Estimates from a network trained on simulations for real and hypothetical materials (not first-principles results)

ML-r²SCAN run on La₂Mn₂O₃S₂(110) (I4/mmm, #139), from the bulk band edges finished: VBM depth below vacuum = 4.11 eV
ML-r²SCAN run on InTa₃N₆ (Cm, #8) finished: estimated Eg = 1.45 eV
ML-HSE06 run on V3S7 (I4/mmm) finished: estimated Eg = 0.00 eV
ML-r2SCAN+rVV10 with HSE06 band edges run on Pnma TiSi(001) on I4/mmm CaO2(001) (remark: this method failed a lab check) finished: n-type Schottky barrier = 2.91 eV
ML-r²SCAN run on La₇Zr₇TiAg₂Sn₇ (P4/nmm, #129) finished: plasma frequency ωp = 1.97 eV
ML-r²SCAN run on MgBe8P6 (P2/c), at 300 K finished: κ_lat without phonon-isotope scattering = 7.7 W/m-K
ML-r²SCAN run on CaNi3ZnAl (P-62m) finished: bulk modulus B0 = 108 GPa
ML-r²SCAN run on RhSCl(0001) (P3̄m1, #164) finished: VBM depth below vacuum = 6.41 eV
ML-HSE06 + SOC run on Al₀.₈₇₅In₀.₁₂₅P/Ga₀.₆₈₇₅Al₀.₃₁₂₅P heterojunction, pseudomorphic on GaAs(001) (remark: this method failed a lab check) finished: electron barrier from the first layer into the second layer = 0.15 eV
ML-r2SCAN+U run on MnUO₄ (Imma, #74) finished: shear modulus = 50 GPa
ML-r2SCAN+rVV10 run on Rb₂YInI₆ (C222₁, #20) finished: electron band mass = 1.28 m_e
ML-HSE06 run on Rb₂Tl₄Cu₆S₉ (Cm, #8) finished: estimated Eg = 0.31 eV